Predictions of a model fitted to DFT (not first-principles results):

At the ML-r2SCAN+U level, tetragonal Mn2Al4OF14 (I4/mmm) shows a ρ of 3.49 g/cm³.
According to ML-r2SCAN shifted to the HSE06 gap with spin–orbit coupling, cubic Ba2CdPoO6 (Fm-3m) has an α_direct at λ = 589 nm of 5.5 per μm.
According to ML-r2SCAN+rVV10, rhombohedral GdCsSe3 (R-3) has an electron effective mass along c of 6.1 m₀.
At the ML-HSE06 level, triclinic O11H12TaBrN2 (P-1) shows a predicted Eg^dir of 5.64 eV.
According to ML-r2SCAN+rVV10, monoclinic Sc3In5Fe2Se14 (C2/c) has a separation of the two highest valence bands in the VBM spin channel of 0.212 eV.
According to ML-r2SCAN, monoclinic ordered Sr1.25Ca3.75Ge4 (C2/m) has a volume of 27.0 Å³ per atom.
According to ML-r2SCAN, orthorhombic Cr4Ni3S (Cmmm) has a volume-specific absorption cross-section σ_abs/V of a small sphere in H₂O (700–1350 nm) of 4.24 μm²/μm³.
At the ML-r2SCAN level, tetragonal CaLa2Sc6GeRh6 (P4/mmm) shows a product of resistivity and electron mean free path along the least favourable axis of 39.7 ×10⁻¹⁶ Ω m².
According to ML-r2SCAN+rVV10, cubic La6CRe2 (Fm-3m) has an interband imaginary permittivity ε″ at 0.75 eV of 48.3.
At the ML-r2SCAN+rVV10 level, triclinic C16H10ClF3N2O (P-1) shows a ρ of 1.62 g/cm³.
At the ML-r2SCAN level, tetragonal CoMgPd (I4mm) shows an unscreened plasma energy (minimum over polarisation directions) of 5.21 eV.
According to ML-r2SCAN+rVV10, the rhodium(001)/rock salt-type sodium chloride (110) interface (remark: this method failed a lab check) has an effective work of adhesion min(W_sep, 2γ_metal) of 0.79 J m⁻².
According to ML-r2SCAN+rVV10, monoclinic Ba4CdSn2Te6P (P2_1/m) has a product of resistivity and electron mean free path along the least favourable axis of 447 ×10⁻¹⁶ Ω m².
At the ML-r2SCAN level, hexagonal Sc2Ni2Ti (P6/mmm) shows a R(633 nm) of 53.6 %.
According to ML-r2SCAN+rVV10, Ca2Sn3Se8 (R-3m) (at 300 K) has a frequency below which phonons contribute 50% of κL of 35.0 1/cm.
At the ML-r2SCAN level, MgRuAs6 (C2/m) shows a Fermi-level density of states of 0.074 per eV per atom.